Machine-learning estimates, not calculations

* cubic barium telluride (100) covered by rhombohedral barium hexafluorostannate (01-12): ML-estimated r2SCAN+rVV10 work of separation 0.42 J/m²
* monoclinic Ta2Te3(20-1) covered by orthorhombic trinickel boride (010): ML-estimated r2SCAN+rVV10 work of separation 1.89 J/m²